Estimates, from a fitted model

# ML-estimated volume per atom [Å³]; ML-estimated hardness [gigapascals]; ML-estimated enthalpy of formation [eV per atom]
Na2Ta2Mg3O9 11.66 7.9 -2.9
SnEu 31.5 1.77 -0.8
PtCs2C4Br2P4 26.7 2.29 -0.24
InH8C10Br3O2 13.99 1.54 -0.19
NiGaMg 15.07 6.0 -0.35
Cs8Sb6O19 20.4 2.37 -1.8
Pt4Cu3LaO12 10.92 11.0 -1.1
P-421c Y4C2N4F5 12.98 5.5 -2.6
Cs8B5H15 21.0 1.09 -0.46
LiTeF12N4 14.23 1.17 -1.2
GaC6P5As5F5 20.1 2.98 -0.33
magnesium azide (MgN6) 13.28 1.82 0.21
Sn3Ag4F10 16.18 1.29 -1.8
Sc5B2Sb6 22.3 4.52 -0.78
CoTi2S4 16.30 4.77 -1.3
InTi3 18.08 4.90 -0.19
P-62m MnZrSi 15.75 11.4 -0.74
Mo2FeNaO6 11.28 7.1 -2.0
Fe3HoLi2Na2O8 10.64 5.4 -2.2
RbFe3Se2O6F6 14.41 2.98 -1.9
cesium tetraiodozincate (Cs2ZnI4) (Pnma) 47.0 0.440 -1.4
Ba3Fe2Ge4O14 15.35 5.8 -2.3
Ru4NbBrO8 12.44 9.8 -1.4
CsPb2I2.78Cl2.22 36.3 0.416 -1.2
Zr5H12INO 10.95 5.5 -0.9
TbH12C3N2F6 8.91 1.27 -1.3
K4.5Li0.5Zn4Sn5H4S17N 24.0 1.61 -0.79
SnH8C2NOF5 9.80 1.22 -1.2
Ni2Nd3Sb3O14 12.30 9.0 -2.4
CsAgSi2Tl2O8 15.42 4.33 -1.9
Er0.5Tm0.5SeClO3 18.06 2.62 -2.3
H8B6Se9N2Cl2 17.71 1.85 -0.44